Rough figures, taken from calculations and perturbed at random.

The approximate HSE06 value of the complex binding energy (neutral pair from neutral constituents, isolated defects minus complex) for Be at the Ga position next to Al at the Ga position (Be_Ga–Al_Ga) in wurtzite gallium nitride is about 0.18 eV.
Within the approximate HSE06 approximation, the complex binding energy (neutral pair from neutral constituents, isolated defects minus complex) for an interstitial H atom next to an interstitial H atom (H_i–H_i) in anatase titanium dioxide (I4_1/amd) takes the value about -0.3 eV.
For Sr at the Hf position next to C at the O position (Sr_Hf–C_O) in monoclinic hafnium oxide, the approximate r²SCAN lowest energy found at a separation of 4.36 Å relative to the nearest-neighbor pair (charge state -4) is about -0.91 eV.
The approximate r²SCAN data give the segregation energy from bulk Si for the O interstitial at the interface between Ge and the Si(001) substrate (0.84×10¹⁴ cm⁻²) (remark: a nearly equal site gives another shift) as -0.07 eV.
In approximate r²SCAN, the (-2/-3) CTL above the VBM associated with Ca on Hf's site next to Si on Hf's site in monoclinic HfO2 (P21/c) (remark: some electrons of Ca_Hf–Si_Hf(-3) may be the host's own) is about 4.02 eV.
The approximate dielectric-dependent hybrid+SOC functional places the conduction band offset (β-Al0.25In0.25Ga1.5O3 relative to β-Ga2O3) for β-Ga2O3/β-Al0.25In0.25Ga1.5O3 on β-Al0.25In0.25Ga1.5O3(001) at about -0.10 eV.
For the Zr–vacancy pair moving on the Cu sublattice in fcc copper, approximate r²SCAN gives the monovacancy formation energy as 1.49 eV.
At the approximate r2SCAN+rVV10 with HSE06 band edges level, the conduction band offset (KAuO2 relative to C) for a KAuO2 (011) [Pmmm]/C (111) [Fd-3m] junction is about -2.1 eV.
Approximate r²SCAN | an O-on-N antisite next to B at the Si position (O_N–B_Si) in sinoite (disilicon dinitride oxide) | lowest energy found at a separation of 3.23 Å relative to the nearest-neighbor pair (charge state 0) | about 1.25 eV
For Ge on (001) Si with Bi substitution for either Ge or Si at the interface (1.69×10¹⁴ cm⁻²), we find the approximate HSE06 impurity energy in bulk germanium relative to bulk silicon to be about 0.1 eV.
Property: electron Schottky barrier shift Δφ_Bn; system: phosphorus replacing silicon at site 4 (surrounded by 3 Ti and 3 Si) in atomic plane 2 of sample 17 of an amorphous Ti0.50Si0.50 contact on silicon; approximate HSE06+SOC (Ansatz) value: about -0.15 eV.
Checked the approximate PBE0 (-1/-2) CTL above the VBM for Ti at the Si position (Ti_Si) in β-silicon nitride (P6_3/m) and got about 5.60 eV.
The value we adopt for the approximate HSE06 (+1/-1) CTL below the CBM of a Sb vacancy defect (Vac_Sb) in zinc blende gallium antimonide (F-43m) (remark: v_Sb(-1) can rearrange into a lower defect; v_Sb can rearrange into a lower defect) is about 0.9 eV.
Modelling a WTe2/WSSe van der Waals heterostructure (remark: this method failed a lab check: barrier for holes) with approximate r2SCAN+rVV10 with HSE06 band edges, one finds that the valence band offset (WSSe relative to WTe2) is -0.52 eV.
With the approximate r2SCAN+rVV10 functional, the work of separation for P63mc InN(11-20) on I-42d AgInS2(101) works out to 1.91 J/m2.
In this work, the solute–vacancy binding energy E_b (E_b > 0 for attraction) for the Ge–vacancy pair moving on the Nb sublattice in bcc niobium at the approximate r²SCAN level is 0.47 eV.
